# ML estimates for materials that may not exist (not first-principles results)

ML-HSE06 run on Ca2FeNbO6 [P2_1/c] finished: optical permittivity ε_opt = 4.76
ML-HSE06 run on Y7Al8InO22 [R-3c] finished: predicted band gap = 2.79 eV
ML-r2SCAN with HSE06 band edges run on Cu2Hf2O5 [P2_1/c], chromium at the hafnium position, in the growth that favours it most (remark: further charges may be stable) finished: defect formation enthalpy with the Fermi energy at midgap = 1.06 eV
ML-r2SCAN+U run on Ba7Fe8CrAs16O44 [Pm] finished: effective hole mass = 25.9 m₀
ML-HSE06 + SOC run on Al0.625Ga0.375As–Al0.0625Ga0.9375As heterointerface, pseudomorphic on MgS0.45Se0.55(001) (remark: this method failed a lab check) finished: band offset CBM(second layer) − CBM(first layer) = -0.38 eV
ML-r2SCAN+rVV10 run on hexagonal Si3N4 (0001)/rhombohedral Bi2Te2Se (0001) (remark: this method failed a lab check) finished: work of separation = 0.65 J/m²
ML-r²SCAN run on CaAl3Ga3Si7P8 [P-1] finished: ion-clamped dielectric constant (r²SCAN) = 11.1
ML-r2SCAN+rVV10 run on melt-quenched amorphous In36As14S50 (at.%) (remark: a learned potential made the glass) finished: material density = 4.65 g/cm^3
ML-r2SCAN+rVV10 with HSE06 band edges run on zinc-blende ZnTe (110) with a rhombohedral Fe2O3 (0001) overlayer finished: band offset VBM(film) − VBM(substrate) = -1.57 eV
ML-r2SCAN+rVV10 run on Rb5YTl3Br7Cl4 (0001) surface [P3m1] finished: E_surf = 0.18 J/m²
ML-r²SCAN run on GdZrFePoO7 [C2/c] finished: CBM effective mass = 13.1 m₀
ML-r2SCAN+rVV10 run on amorphous Al57In43 oxide (remark: a learned potential made the glass) finished: Young modulus = 128 GPa
ML-r2SCAN+rVV10 with HSE06 band edges run on F-43m BP(110) on P42/mnm Bi2MgO6(100) finished: band offset VBM(film) − VBM(substrate) = 1.31 eV
ML-HSE06 run on bismuth indate (BiInO3) [P4mm] finished: predicted band gap = 2.81 eV
ML-r²SCAN run on Ba3MgAu5 [P63/mcm] finished: Drude plasma energy ħΩ_p = 3.16 eV
ML-r²SCAN run on amorphous SiO2/HfO2 with a mixed-oxide dipole layer (75% Ac, 25% Ge) (remark: a learned potential made the glass; this method failed a lab check; the HfO2 is largely crystalline) finished: V_th shift = -0.531 V
ML-HSE06 run on MgZnSe2 [Pna2_1], selenium antisite on the zinc site (remark: further charges may be stable) finished: transition level ε(+/0) measured from the VBM = 0.75 eV
ML-r²SCAN run on Bi2Pd(SeO3)4 [P2_1/c] (remark: without LO-TO splitting) finished: maximum zone-center phonon frequency (no LO-TO splitting) = 835 cm^-1
ML-r2SCAN+rVV10 run on C17H12N2O3 [Cc] finished: CBM effective mass = 7.5 m₀
ML-r2SCAN+rVV10 with HSE06 band edges run on cubic RuAl (110)/cubic Li3Sb (100) interface (remark: this method failed a lab check) finished: n-type Schottky barrier = 0.58 eV
ML-HSE06 run on InAlN2 [Pmc2_1], manganese at the indium position (remark: further charges may be stable) finished: transition level ε(0/−) measured from the VBM = 1.62 eV
ML-r²SCAN run on TcTa gate electrode on a-SiO2 (remark: a learned potential made the glass) finished: work per unit area to separate the interface without relaxation = 2.07 J/m²
ML-r²SCAN run on ZrNi2Si2 on SiGe(001) finished: interfacial energy γ = 1.25 J/m²
ML-r²SCAN run on Ta3Ga on amorphous HfSiO4 (remark: a learned potential made the glass; this method failed a lab check) finished: effective workfunction Φ_eff = 4.22 eV
ML-r2SCAN+rVV10 run on KLuScTlS4 [R-3m] finished: effective hole mass = 0.50 m₀
ML-HSE06 run on Na2Li2PaTiBr12 [C2/c] finished: predicted band gap = 2.64 eV
ML-r2SCAN with hybrid band edges run on a-Nb0.7Hf0.3O2.35/Si gate stack (remark: a learned potential made the glass; this method failed a lab check) finished: ΔE_c (insulator minus the semiconductor) = 0.34 eV
ML-r2SCAN+rVV10 run on monolayer GaS on Ca2N finished: energy per unit area to separate the interface into unrelaxed slabs = 1.38 J/m²
ML-HSE06 run on Th3AgSe2O11 [P4_2/mnm] finished: predicted band gap = 4.42 eV
ML-HSE06 run on MnGe2TaO8 [P-6m2] finished: optical permittivity ε_opt = 4.24
ML-r²SCAN run on TbGeH2 [Cmcm] (remark: 4f levels left out) finished: predicted band gap = 0.00 eV
ML-r²SCAN run on zinc in platinum at 400 K finished: Gibbs free energy of grain boundary segregation = -0.01 eV